ML estimates for real and hypothetical materials:

amorphous Zr48Hf44Si8 oxide by ML-r2SCAN with HSE06's shift (remark: a learned potential made the glass; this method failed a lab check) => predicted Tauc gap 5.25 eV